formula, symmetry, theory, ε_s
ordered Zn3.5Cd0.5Pb4S7O, #186, ML-r2SCANh, 27.5
BeZnSe2, #122, ML-r2SCAN and r2SCAN+rVV10, 8.6
LaY6CrBi3O18, Cm, ML-r²SCAN, 18.3
Na2Mg2Sb5Te18As9, #15, ML-HSE06+D3, 48.1
CsC2, #12, ML-r2SCAN and r2SCAN+rVV10, 6.52
BaMg2Se3, #63, ML-r2SCAN+rVV10, 15.1
Ti3SnO8, #113, ML-r²SCAN, 135
LiSi3BO8, #81, ML-r²SCAN, 4.86
Na6AlIn2AsS12, #84, ML-r2SCAN and r2SCAN+rVV10, 11.6
CeTh6HfS16, #216, ML-r²SCAN, 21.6
ZnTeSe3, R3c, ML-r2SCAN+rVV10, 31.0
BeRhSbO6, #4, ML-PBEsol+U, 22.0
SnB2S4, #14, ML-r²SCAN, 24.5
MgCoO(PO4), #2, ML-r2SCAN+U and HSE06, 12.8
YTeF, #187, ML-r2SCAN and r2SCAN+rVV10, 16.5
MnSbO2(PO4), #60, ML-r2SCAN+U and HSE06, 8.4